## monolayer GaS contacted by Fe(110)
ML-r2SCAN+rVV10 results
rigid work of separation: 1.1 J m⁻²

## monolayer SnSe contacted by WSi₂(110)
ML-r2SCAN+rVV10 results
rigid work of separation: 1.5 J m⁻²

## monolayer PbI₂ contacted by Ir(100)
ML-r2SCAN+rVV10 results
rigid work of separation: 1.7 J m⁻²

## monolayer GaSe contacted by Nb(100)
ML-r2SCAN+rVV10 results
rigid work of separation: 5.1 J m⁻²

## monolayer PtSe₂ contacted by HfSiS
ML-r2SCAN+rVV10 results
rigid work of separation: 0.3 J m⁻²

## monolayer MoTe₂ contacted by NiSi₂(111)
ML-r2SCAN+rVV10 results
rigid work of separation: 0.4 J m⁻²

## monolayer arsenene contacted by NiSi₂(111)
ML-r2SCAN+rVV10 results
rigid work of separation: 0.7 J m⁻²

## monolayer WSi₂N₄ contacted by Re(10-10)
ML-r2SCAN+rVV10 results
rigid work of separation: 0.5 J m⁻²

## monolayer ZrSe2 on Nb2CS2
ML-r2SCAN+rVV10 results
rigid work of separation: 0.3 J m⁻²

## monolayer SnS contacted by AuAl₂(111)
ML-r2SCAN+rVV10 results
rigid work of separation: 1.2 J m⁻²

## monolayer BiOCl contacted by Zn(0001)
ML-r2SCAN+rVV10 results
rigid work of separation: 0.3 J m⁻²

## monolayer GaTe contacted by ZrC(100)
ML-r2SCAN+rVV10 results
rigid work of separation: 0.4 J m⁻²

## monolayer antimonene on Bi(0001)
ML-r2SCAN+rVV10 results
rigid work of separation: 0.3 J m⁻²

## monolayer GeSe on Re(10-10)
ML-r2SCAN+rVV10 results
rigid work of separation: 3.9 J m⁻²

## monolayer PbI₂ contacted by Ta₂Se
ML-r2SCAN+rVV10 results
rigid work of separation: 0.2 J m⁻²

## monolayer PtSe2 on NbSe2
ML-r2SCAN+rVV10 results
rigid work of separation: 0.3 J m⁻²